Neural-network predictions for real and hypothetical materials (not calculations):

Compound & Symmetry & System & Theory & Remark & Result \\
\hline
ZnScMo$_3$O$_8$ & Cc & - & ML-r²SCAN+U & - & CBM effective mass 10.3 m_e \\
amorphous SiO2/HfO2 with an oxide layer of 50% In and 50% Mo & - & - & ML-r2SCAN & a learned potential made the glass; this method failed a lab check; the HfO2 is largely crystalline & threshold voltage shift ΔV$_{th}$ -0.205 V \\
VCo & I41/amd & (001) surface & ML-r2SCAN & - & E$_{surf}$ 2.77 J m-2 \\
Ba$_2$Ni$_7$Au$_7$S$_{29}$ & C2/m & (1 0 $\bar{1}$) surface plane & ML-r2SCAN & - & E$_{surf}$ 0.37 J m-2 \\
Sc$_5$Sn$_3$ & P6$_3$/mcm & (10$\bar{1}$1) surface plane & ML-r2SCAN & - & E$_{surf}$ 1.32 J m-2 \\
GePb$_2$S$_3$ & Immm & Va$_{S}^{×}$ defect, sulfur-rich environment & ML-r²SCAN+rVV10 & - & ΔE$_f$ 2.06 eV \\
ordered Cd$_{0.25}$Zn$_{0.75}$Se & P2$_1$ & - & ML-r2SCAN & - & r2SCAN electronic dielectric constant 6.37 \\
ruthenium aluminide (110) deposited on beryllium oxide (10$\bar{1}$0) & - & - & ML-r²SCAN+rVV10 & this method failed a lab check & work of separation 0.90 J m-2 \\